Machine-learning estimates, not calculations

## TiRu(100)/AgInO2(01-12) junction
estimated r2SCAN+rVV10 results
remark: this method failed a lab check: work of separation
separation work: 3.14 J m-2

## Ti3InN(100)/Mo3Ga(110) junction
estimated r2SCAN+rVV10 results
separation work: 4 J m-2

## PdGe(011)/PtCoO2(0001) junction
estimated r2SCAN+rVV10 results
separation work: 4.13 J m-2

## Hf(10-10)/SnF3(100) junction
estimated r2SCAN+rVV10 results
remark: this method failed a lab check: work of separation
separation work: 3.22 J m-2

## Na(110)/Th(111) junction
estimated r2SCAN+rVV10 results
separation work: 0.84 J m-2

## Ni(100)/Mg2Sn(110) junction
estimated r2SCAN+rVV10 results
remark: this method failed a lab check: work of separation
separation work: 2.53 J m-2

## NbC(100)/LuPd(110) junction
estimated r2SCAN+rVV10 results
separation work: 2.21 J m-2

## Pnma PdSi(011) on Fm-3m Ir(100)
estimated r2SCAN+rVV10 results
separation work: 4.48 J m-2

## Nb(110)/LiGa(110) junction
estimated r2SCAN+rVV10 results
separation work: 2.59 J m-2

## cubic GaN(110)/GeSe(001) junction
estimated r2SCAN+rVV10 results
separation work: 1.09 J m-2

## MoSi2(001)/PdS(110) junction
estimated r2SCAN+rVV10 results
remark: this method failed a lab check: work of separation
separation work: 1.84 J m-2

## Ni3Sn4(100)/NaErS2(10-14) junction
estimated r2SCAN+rVV10 results
remark: this method failed a lab check: work of separation
separation work: 1.25 J m-2

## CuAu(110)/Cu(111) junction
estimated r2SCAN+rVV10 results
separation work: 2.98 J m-2

## N-ended tungsten carbide-structured TaN(10−12)–Rh(001) interface
estimated r2SCAN+rVV10 results
remark: this method has passed no lab check, and failed one on pairs that react
ideal work of separation (W_sep): 3.04 J m-2

## Pt2Si3(0001)/Ir2Si(001) junction
estimated r2SCAN+rVV10 results
separation work: 3.36 J m-2

## I4/mmm TaNi2(110) on Pnma SnS(100)
estimated r2SCAN+rVV10 results
remark: this method failed a lab check: work of separation
separation work: 1.87 J m-2

## LuMg(110)/TiN(100) junction
estimated r2SCAN+rVV10 results
separation work: 2.11 J m-2

## hexagonal La(0001)/RbLaSe2(0001) junction
estimated r2SCAN+rVV10 results
remark: this method failed a lab check: work of separation
separation work: 0.21 J m-2

## KErS2(0001)/Li2CeP2(0001) junction
estimated r2SCAN+rVV10 results
separation work: 0.61 J m-2

## V5Si3(101)/CdAs2O6(10-11) junction
estimated r2SCAN+rVV10 results
remark: this method failed a lab check: work of separation
separation work: 3.16 J m-2

## Sc3InN(110)/Nb3Pt(110) junction
estimated r2SCAN+rVV10 results
separation work: 3.33 J m-2

## P42/mnm V8N(100) on Pm-3m TiRu(110)
estimated r2SCAN+rVV10 results
separation work: 5.91 J m-2

## Fm-3m NaI(100) on Fm-3m Cs2PtCl6(100)
estimated r2SCAN+rVV10 results
separation work: 0.11 J m-2

## C-ended W2C(110)–Y(0001) interface
estimated r2SCAN+rVV10 results
remark: this method has passed no lab check, and failed one on pairs that react
ideal work of separation (W_sep): 3.89 J m-2

## CdCl2(0001)/BaTe3(100) junction
estimated r2SCAN+rVV10 results
separation work: 0.15 J m-2

## anatase-structured TiO2(101)–Zr(0001) interface
estimated r2SCAN+rVV10 results
remark: this method failed a lab check: a work of adhesion's change between two substrates
ideal work of separation (W_sep): 2.72 J m-2

## Zr3Si(110)/Nb2AlC(0001) junction
estimated r2SCAN+rVV10 results
separation work: 4.32 J m-2

## Pm-3m LaB6(111) on P63/mmc Cr2AlC(0001)
estimated r2SCAN+rVV10 results
separation work: 4.33 J m-2

## Ba2PCl(0001)/AlF3(0001) junction
estimated r2SCAN+rVV10 results
separation work: 0.67 J m-2

## VRh3(100)/HfMo2(111) junction
estimated r2SCAN+rVV10 results
separation work: 5.67 J m-2

## PaAs(100)/CaS(100) junction
estimated r2SCAN+rVV10 results
remark: this method failed a lab check: work of separation
separation work: 1.51 J m-2

## SiTe2(0001)/TlCl(110) junction
estimated r2SCAN+rVV10 results
remark: this method failed a lab check: work of separation
separation work: 0.3 J m-2